Neural-network predictions for real and hypothetical materials (not simulated directly)

compound & space group & case & theory & remark & result \\
\hline
YSc$_3$Cu$_{18}$As$_{16}$ & No. 2 & - & ML-r2SCAN meta-GGA & - & ρ(300 K) 63 uOhm cm \\
Si (111) covered by ScGa & - & - & ML-r2SCAN with HSE06 band edges & this method failed a lab check & barrier height Φ$_{Bn}$ 0.3 eV \\
NbO & Pm-3m & (100) surface & ML-RPBE & - & E$_{ads}$ of OH (RPBE) -1.4 eV \\
HfZr$_2$N$_6$O$_{21}$ & No. 15 & - & ML-HSE06 hybrid DFT & - & ε$_∞$ 2.8 \\